Estimated by a model fitted to DFT

monoclinic HfO2 [P21/c], Mo on Hf's site next to a vacancy of Hf by ML-HSE06 => pair binding energy (Mo_Hf(+2) + v_Hf(-1) → Mo_Hf–v_Hf(+1)) 0.82 eV
cubic CaF2, Se occupying one F site as a nearest neighbour of the Ti_Ca substitutional defect by ML-estimated HSE06 => E_B (neutral) 3.72 eV